Surrogate-model predictions

At the ML-HSE level, the Lu_Al-Fe_Al complex in corundum (Al2O3) shows a binding energy of the complex (energy released on pairing) for Fe_Al^{2-} + Lu_Al^{0} ⇌ (Fe_Al–Lu_Al)^{2-} of 0.46 eV.

At the ML-predicted HSE level, the Te_N-C_Si complex in β-Si3N4 in P63/m, hexagonal shows a binding energy of the complex (energy released on pairing) for C_Si^{-} + Te_N^{+} ⇌ (C_Si–Te_N)^{0} of 3.09 eV.